compound  symmetry  case  method  remark  result
non-crystalline In0.81Ge0.19  -  -  ML-r²SCAN+rVV10  a learned potential made the glass  formation energy 0.07 eV/atom
amorphous Hf78W17Al5 oxide  -  -  ML-r²SCAN with HSE06's shift  a learned potential made the glass; this method failed a lab check  estimated Tauc gap 4.20 eV
niobium digermanide (10-10) on an indium arsenide (100) substrate  -  -  ML-r²SCAN+rVV10  this method failed a lab check  work of separation 1.86 J/m²
tetragonal InLa2Ge2  P4/mbm, #127  -  ML-r²SCAN  -  bulk modulus 62 GPa
cubic zinc sulfide (100) on a thallium monoselenide (110) substrate  -  -  ML-r²SCAN+rVV10 with HSE06 band edges  -  valence offset (film less substrate) -0.91 eV
hexagonal ThMgO3  P-6, #174  -  ML-r²SCAN  -  static permittivity 26.7
monoclinic AlTh6C4  C2/m, #12  -  ML-HSE06  -  estimated band gap 0.00 eV
CuPd(110) coating on V-ended SrVO3(001)  -  -  ML-r²SCAN+rVV10  this method failed a lab check  work of separation 1.46 J/m²
tetragonal Zn16LaSi7Sb2As35  I-42m, #121  -  ML-r²SCAN+rVV10  -  shear modulus 36.3 GPa
trigonal titanium(IV) nitride  P31c, #159  -  ML-r²SCAN  -  mean linear thermal expansion at 300 K 7.6 ppm/K
tetragonal In3AgP2Se2  P-4m2, #115  In-site Sn  ML-r²SCAN+rVV10 with HSE06 band edges  further charges may be stable  transition level above valence band (+1/0) 0.93 eV
tetragonal NaPuWO8S  I-4, #82  temp. 300 K  ML-r²SCAN  -  isotopically pure lattice thermal conductivity 1.41 W/(m K)
monoclinic SnTi2O6  C2/c, #15  -  ML-r²SCAN  -  electronic permittivity by r2SCAN 5.41
cubic RuAl8As8  Fm-3m, #225  -  ML-r²SCAN  without LO-TO splitting  top optical phonon 367 cm⁻¹
half-Heusler yttrium platinum antimonide  -  -  ML-G0W0 with spin-orbit coupling  -  estimated band gap 0.55 eV
tetragonal Ni4AlMg4Ca  I4/mmm, #139  -  ML-r²SCAN  -  energy of formation -0.17 eV per atom
amorphous SiO2/HfO2 with a mixed-oxide dipole layer (50% La, 50% Sc)  -  -  ML-r²SCAN  a learned potential made the glass; this method failed a lab check; the HfO2 is largely crystalline  threshold shift -0.418 V
trigonal calcium metatantalate  P-31m, #162  Ca–Ta antisite pair, charge: 0  ML-r²SCAN  -  energy to exchange two nearby atoms 3.93 eV
orthorhombic BiAl27Ag9As17Te18  Pmm2, #25  -  ML-r²SCANh  -  estimated band gap 1.48 eV
tetragonal PdPt2Si(001) surface  P4/mmm, #123  -  ML-r²SCAN  -  work function 4.75 eV
LaIr5/F-terminated diamond(110) interface  -  -  ML-r²SCAN  -  interface energy -3.97 J/m²
hexagonal ordered Ti0.25Zr0.75N  P-6m2, #187  -  ML-r²SCAN  -  resistivity at 300 K 37.5 μΩ cm
Hf2TaSnN  Cmcm  -  ML-r²SCAN  -  energy of formation -0.83 eV per atom
barium fluoride (111) covered by FeNi3(100)  -  -  ML-r²SCAN+rVV10 with HSE06 band edges  this method failed a lab check  electron barrier 2.73 eV
Sr0.5Ca0.5TiO3/Ba0.5Pb0.5SnO3 interface, (001) orientation, at the in-plane lattice constant of LaScO3  -  -  an ML model of a dielectric-dependent hybrid+SOC  this method failed a lab check  hole barrier from the first layer into the second 0.25 eV
tetragonal Bi4Au3CuBa2  P-4m2, #115  -  ML-r²SCAN+rVV10  -  energy of formation -0.50 eV per atom
monoclinic ordered BaCaHf0.5Ti0.5S4(101) surface  P2_1, #4  from the bulk band edges  ML-HSE06  -  ionization potential 5.94 eV
trigonal Mg2BaSb2(01-11) surface  P-3m1, #164  -  ML-r²SCAN  -  ionization potential 3.94 eV
RbErS2(0001) on a hexagonal cadmium sulfide (0001)A substrate  -  -  ML-r²SCAN+rVV10  this method failed a lab check  work of separation 0.44 J/m²
orthorhombic AlIr(101) surface  Pnma, #62  -  ML-r²SCAN  -  work function 4.69 eV
In6MoO12  R-3  (21-34) surface, from the bulk band edges  ML-HSE06  -  ionization potential 7.87 eV
1L tin selenide in contact with silver(100)  -  -  ML-r²SCAN+rVV10 with HSE06 band edges  this method failed a lab check  electron barrier 0.58 eV